Approximate values from a learned model for possibly hypothetical materials (not calculations).

formula; functional; remark; φ_Bn [eV]
Pt3Sn/diamond(110); ML-r2SCAN with HSE06 band edges; this method failed a lab check; 4.08
Ca5Si3/ZnTe(110); ML-r2SCAN with HSE06 band edges; this method failed a lab check; 0.75
TaC/ZnSe(001); ML-r2SCAN with HSE06 band edges; this method failed a lab check; 0.88
YPd3 on InGaAs2(001); ML-r2SCAN with HSE06 band edges; this method failed a lab check; -0.12
VB/Si(111), with Cl segregation; ML-r2SCAN with HSE06 band edges; this method failed a lab check; 0.49
PtSn2 on 3C-SiC(001); ML-r2SCAN with HSE06 band edges; this method failed a lab check; 0.63
Be5Au/c-BN(110); ML-r2SCAN with HSE06 band edges; this method failed a lab check; 2.74
Pd2Ga on c-BN(001); ML-r2SCAN with HSE06 band edges; this method failed a lab check; 3.36
PdSn4/Ge(111); ML-r2SCAN with HSE06 band edges; this method failed a lab check; 0.68
Pd2As/β-Ga2O3(001); ML-r2SCAN with HSE06 band edges; this method failed a lab check; 1.31
YAs/Ga2AsP(110); ML-r2SCAN with HSE06 band edges; this method failed a lab check; 1.15
TaSn2/Ga2AsSb(001); ML-r2SCAN with HSE06 band edges; this method failed a lab check; 0.23
PtSn/AlN(10-10); ML-r2SCAN with HSE06 band edges; this method failed a lab check; 3.15
Fe2As on Ge(110); ML-r2SCAN with HSE06 band edges; this method failed a lab check; 0.52
Nb4N5/InAlAs2(001); ML-r2SCAN with HSE06 band edges; this method failed a lab check; 0.69
FeNi3 on β-Ga2O3(001); ML-r2SCAN with HSE06 band edges; this method failed a lab check; 0.98
Zr5Ge3/AlP(001); ML-r2SCAN with HSE06 band edges; this method failed a lab check; 0.50
Ca2In/AlN(10-10); ML-r2SCAN with HSE06 band edges; this method failed a lab check; 2.60
Hf3Si2 on CdS(10-10); ML-r2SCAN with HSE06 band edges; this method failed a lab check; 0.05
AuZn/InAlAs2(001); ML-r2SCAN with HSE06 band edges; this method failed a lab check; 0.72
ScRh3/diamond(110); ML-r2SCAN with HSE06 band edges; this method failed a lab check; 4.22
ZrZn2 on AlGaN2(000-1); ML-r2SCAN with HSE06 band edges; this method failed a lab check; 1.84
PdCu on InP(110); ML-r2SCAN with HSE06 band edges; this method failed a lab check; 0.37
WB/AlGaN2(10-10); ML-r2SCAN with HSE06 band edges; this method failed a lab check; 1.75